ML estimates for real and hypothetical materials (not calculations).

| compound | space group | case | method | remark | result |
|---|---|---|---|---|---|
| Se4 Sn1 Zn2 | I-4 | gallium on the tin site, optimal growth conditions for forming the defect | ML-r2SCAN+rVV10 with HSE06 band edges | further charges may be stable | ΔHf (EF = E_VBM + Eg/2) 0.2 eV |
| Hg3 Mg3 Sb2 Se5 Te4 | P-1 | cobalt on the tellurium site, optimal growth conditions for forming the defect | ML-r2SCAN with HSE06 band edges | further charges may be stable | ΔHf (EF = E_VBM + Eg/2) 2.0 eV |
| ordered CdTe0.75Se0.25 | I-42m | interstitial hydrogen | an ML model of the study of a defect (r2SCAN+rVV10, against HSE06's band edges) | further charges may be stable | ΔHf of the defect at EF = E_VBM + Eg/2 in its most favorable growth limit 1.7 eV |
| Ca1 Ge1 Mg1 | Pnma | arsenic on the germanium site, optimal growth conditions for forming the defect | ML-r2SCAN with HSE06 band edges | further charges may be stable | ΔHf (EF = E_VBM + Eg/2) 0.3 eV |
| silicon disulfide | I-42d | phosphorus on the silicon site | an ML model of the study of a defect (r2SCAN, against HSE06's band edges, with one trapped carrier's self-interaction removed) | further charges may be stable | ΔHf of the defect at EF = E_VBM + Eg/2 in its most favorable growth limit 0.7 eV |
| ordered Hg0.5Cd0.5Te0.5Se0.5 | R3m | lanthanum on the mercury site, optimal growth conditions for forming the defect | ML-r2SCAN+rVV10 with HSE06 band edges | further charges may be stable | ΔHf (EF = E_VBM + Eg/2) 1.4 eV |
| RbYO2 | R-3m | interstitial H, in the growth that favours it most | ML-r2SCAN+rVV10 with HSE06 band edges | further charges may be stable | ΔHf (EF = E_VBM + Eg/2) 1.2 eV |
| cadmium selenide | P63mc | boron on the cadmium site, optimal growth conditions for forming the defect | ML-r2SCAN+rVV10 with HSE06 band edges | further charges may be stable | ΔHf (EF = E_VBM + Eg/2) 1.1 eV |
| Ra1 Se3 V1 | P21/c | antimony on the selenium site, optimal growth conditions for forming the defect | ML-r2SCAN+rVV10 with HSE06 band edges | further charges may be stable | ΔHf (EF = E_VBM + Eg/2) 1.4 eV |
| Li2 Pb1 S4 Si1 | I-42m | vacancy on the silicon sublattice, optimal growth conditions for forming the defect | ML-r2SCAN with HSE06 band edges | further charges may be stable | ΔHf (EF = E_VBM + Eg/2) 1.7 eV |
| wurtzite-stannite copper zinc tin sulfide | - | phosphorus on the sulfur site, optimal growth conditions for forming the defect | ML-r2SCAN with HSE06 band edges | further charges may be stable | ΔHf (EF = E_VBM + Eg/2) 1.2 eV |
| strontium tetraborate | Pmn21 | vacancy on the boron sublattice, optimal growth conditions for forming the defect | ML-r2SCAN with HSE06 band edges | further charges may be stable | ΔHf (EF = E_VBM + Eg/2) -0.1 eV |
| O6 Sn1 Sr1 Te1 | P312 | antimony on the tin site, optimal growth conditions for forming the defect | ML-r2SCAN with HSE06 band edges | further charges may be stable | ΔHf (EF = E_VBM + Eg/2) -0.7 eV |
| SrPbSeIF | P4/nmm | interstitial H | an ML model of the study of a defect (r2SCAN, against HSE06's band edges) | further charges may be stable | ΔHf of the defect at EF = E_VBM + Eg/2 in its most favorable growth limit 1.7 eV |
| TiGeO4 | Cmmm | Nb on Ti's site, in the growth that favours it most | ML-r2SCAN with HSE06 band edges | further charges may be stable | ΔHf (EF = E_VBM + Eg/2) -0.4 eV |
| Al1 As4 In1 Mg1 Si1 | P-1 | antisite magnesium on the indium sublattice, optimal growth conditions for forming the defect | ML-r2SCAN+rVV10 with HSE06 band edges | further charges may be stable | ΔHf (EF = E_VBM + Eg/2) 0.2 eV |
| Bi2S6O21 | P-1 | Gd on Bi's site, in the growth that favours it most | ML-r2SCAN+rVV10 with HSE06 band edges | further charges may be stable | ΔHf (EF = E_VBM + Eg/2) -0.1 eV |
| molybdenum sulfide selenide | P63mc | sulfur interstitial, optimal growth conditions for forming the defect | ML-r2SCAN+rVV10 with HSE06 band edges | further charges may be stable | ΔHf (EF = E_VBM + Eg/2) 3.4 eV |
| Ca2 N2 Zn1 | I4/mmm | lithium on the calcium site, optimal growth conditions for forming the defect | ML-r2SCAN with HSE06 band edges | further charges may be stable | ΔHf (EF = E_VBM + Eg/2) 1.7 eV |
| Hf3 La4 O12 | P1 | lanthanum interstitial, optimal growth conditions for forming the defect | ML-r2SCAN with HSE06 band edges | further charges may be stable | ΔHf (EF = E_VBM + Eg/2) 0.5 eV |
| ordered Cd0.5Zn0.5S | Pna21 | lithium on the cadmium site, optimal growth conditions for forming the defect | ML-r2SCAN with HSE06 band edges | further charges may be stable | ΔHf (EF = E_VBM + Eg/2) 0.1 eV |
| SrCa2GeS4 | Cm | interstitial Li | an ML model of the study of a defect (r2SCAN, against HSE06's band edges) | further charges may be stable | ΔHf of the defect at EF = E_VBM + Eg/2 in its most favorable growth limit 0.9 eV |
| S3 Th1 | P21/m | arsenic on the sulfur site | an ML model of the study of a defect (r2SCAN+rVV10, against HSE06's band edges) | further charges may be stable | ΔHf of the defect at EF = E_VBM + Eg/2 in its most favorable growth limit 1.6 eV |
| Cs3RhH6 | Fm-3m | H vacancy, in the growth that favours it most | ML-r2SCAN with HSE06 band edges | further charges may be stable | ΔHf (EF = E_VBM + Eg/2) 0.2 eV |
| Cu2InAlS4 | I-42m | Mg on In's site, in the growth that favours it most | ML-r2SCAN with HSE06 band edges | further charges may be stable | ΔHf (EF = E_VBM + Eg/2) 0.1 eV |
| Ag2CdGeTe3Se | Cm | interstitial H, in the growth that favours it most | ML-r2SCAN+rVV10 with HSE06 band edges | further charges may be stable | ΔHf (EF = E_VBM + Eg/2) 1.5 eV |
| LaMg2NbN4 | Pmn21 | Ni on Mg's site, in the growth that favours it most | ML-r2SCAN with HSE06 band edges | further charges may be stable | ΔHf (EF = E_VBM + Eg/2) 2.0 eV |
| gallium(III) oxide | C2/m | fluorine on the oxygen site | an ML model of the study of a defect (r2SCAN, against HSE06's band edges) | further charges may be stable | ΔHf of the defect at EF = E_VBM + Eg/2 in its most favorable growth limit -0.9 eV |
| Al2 Cr1 O6 | P-31m | interstitial nickel | an ML model of the study of a defect (r2SCAN, against HSE06's band edges, with one trapped carrier's self-interaction removed) | further charges may be stable | ΔHf of the defect at EF = E_VBM + Eg/2 in its most favorable growth limit 0.3 eV |
| Sb3 Sc1 Te6 | R-3m | germanium on the tellurium site | an ML model of the study of a defect (r2SCAN+rVV10, against HSE06's band edges) | further charges may be stable | ΔHf of the defect at EF = E_VBM + Eg/2 in its most favorable growth limit 1.1 eV |
| Cl1 Ga1 Te1 | Pnnm | magnesium on the gallium site, optimal growth conditions for forming the defect | ML-r2SCAN+rVV10 with HSE06 band edges | further charges may be stable | ΔHf (EF = E_VBM + Eg/2) 1.5 eV |
| C4 Ga1 P1 Si2 | I-42m | nitrogen on the carbon site, optimal growth conditions for forming the defect | ML-r2SCAN with HSE06 band edges | further charges may be stable | ΔHf (EF = E_VBM + Eg/2) 0.3 eV |